Machine-learning estimates, not calculations

formula; method; remark; result
NiAs-type RhTe(10-10)/cubic BaSnO3(110) interface; ML-r2SCAN+rVV10; this method failed a lab check: work of separation; work of separation (WoS) 0.76 J m⁻²
full-Heusler Co2MnSn(100)/trigonal TiS2(0001) interface; ML-r2SCAN+rVV10; this method failed a lab check: work of separation; work of separation (WoS) 2.1 J m⁻²
MgCu2-type YPt2(110)/cubic CeO2(110) interface; ML-r2SCAN+rVV10; this method failed a lab check: work of separation; work of separation (WoS) 2.45 J m⁻²
orthorhombic Sr3P4(100)/cubic BaZrO3(100) interface; ML-r2SCAN+rVV10; -; work of separation (WoS) 0.77 J m⁻²
MgCu2-type NdPt2(110)/cubic Laves phase YRh2(100) interface; ML-r2SCAN+rVV10; -; work of separation (WoS) 3.56 J m⁻²
cubic K2PtCl6(100)/trigonal Li2ZrF6(10-10) interface; ML-r2SCAN+rVV10; -; work of separation (WoS) 0.22 J m⁻²
bct In(110)/cubic Ba3SnO(111) interface; ML-r2SCAN+rVV10; -; work of separation (WoS) 1.41 J m⁻²
trigonal SiO2(10-10)/orthorhombic OsAs2(010) interface; ML-r2SCAN+rVV10; -; work of separation (WoS) 1.88 J m⁻²
B32 LiGa(111)/fluorite-type RaF2(111) interface; ML-r2SCAN+rVV10; this method failed a lab check: work of separation; work of separation (WoS) 1.03 J m⁻²
monoclinic Nb2Se3(10-1)/B1 NdSb(100) interface; ML-r2SCAN+rVV10; -; work of separation (WoS) 0.66 J m⁻²
CsCl-type ErMg(111)/hexagonal La10Si8O3(10-10) interface; ML-r2SCAN+rVV10; -; work of separation (WoS) 1.99 J m⁻²
Be(0001) on ZnAl2O4(001) (spinel structure); ML-r2SCAN+rVV10; this method failed a lab check: a work of adhesion's change between two substrates; interfacial cleavage energy 0.93 J m⁻²
bcc Cr(100)/cubic Li2Se(110) interface; ML-r2SCAN+rVV10; this method failed a lab check: work of separation; work of separation (WoS) 0.91 J m⁻²
R-3m RbSmO2(0001) on P63mc InN(11-20); ML-r2SCAN+rVV10; -; work of separation (WoS) 0.53 J m⁻²
Cmcm BaPd(111) on P-3m1 Pr2O2Se(01-11); ML-r2SCAN+rVV10; this method failed a lab check: work of separation; work of separation (WoS) 0.82 J m⁻²
Fm-3m Pd(110) on Fddd InOF(011); ML-r2SCAN+rVV10; this method failed a lab check: work of separation; work of separation (WoS) 1.26 J m⁻²
Sc(0001) on NiGe(111) (MnP structure); ML-r2SCAN+rVV10; this method has passed no lab check, and failed one on pairs that react; interfacial cleavage energy 3.48 J m⁻²
body-centered cubic Nb(110)/tetragonal Ta3B2(100) interface; ML-r2SCAN+rVV10; -; work of separation (WoS) 5.12 J m⁻²
AgMg(110)/C-terminated Ti3AlC(111) stack; ML-r2SCAN+rVV10; this method has passed no lab check, and failed one on pairs that react; interfacial cleavage energy 2.77 J m⁻²
Im-3m Fe(110) on Pbam Pb3O4(100); ML-r2SCAN+rVV10; this method failed a lab check: work of separation; work of separation (WoS) 2.98 J m⁻²
cubic La(100)/MgCu2-type NdPt2(110) interface; ML-r2SCAN+rVV10; -; work of separation (WoS) 3.19 J m⁻²
tetragonal BaS3(001)/tetragonal Y2Ge2O7(001) interface; ML-r2SCAN+rVV10; -; work of separation (WoS) 0.71 J m⁻²
inverse perovskite Ti3AlN(111)/hexagonal AlB2(0001) interface; ML-r2SCAN+rVV10; -; work of separation (WoS) 5.86 J m⁻²
cubic Mo3Ga(110)/tetragonal TaO2(100) interface; ML-r2SCAN+rVV10; -; work of separation (WoS) 2.41 J m⁻²
orthorhombic Pd7Se4(010)/trigonal Ti3O(10-11) interface; ML-r2SCAN+rVV10; -; work of separation (WoS) 4.61 J m⁻²
Ni(001)/LaGaO3(120) stack; ML-r2SCAN+rVV10; this method failed a lab check: a work of adhesion's change between two substrates; interfacial cleavage energy 1.81 J m⁻²
orthorhombic IrGe(001)/face-centered cubic Pd(100) interface; ML-r2SCAN+rVV10; -; work of separation (WoS) 3.56 J m⁻²
orthorhombic Mo2C(010)/CsCl-type HoMg(100) interface; ML-r2SCAN+rVV10; -; work of separation (WoS) 3.76 J m⁻²
Fe(110)/InTaO4(010) stack; ML-r2SCAN+rVV10; this method failed a lab check: a work of adhesion's change between two substrates; interfacial cleavage energy 2.04 J m⁻²
Ti(0001)/CaZrO3(001) stack; ML-r2SCAN+rVV10; this method failed a lab check: a work of adhesion's change between two substrates; interfacial cleavage energy 2.49 J m⁻²
P4/mmm FePt(100) on P42/n Zr3Ge(100); ML-r2SCAN+rVV10; -; work of separation (WoS) 4.51 J m⁻²
cubic HfN(100)/hexagonal Mg(0001) interface; ML-r2SCAN+rVV10; -; work of separation (WoS) 1.39 J m⁻²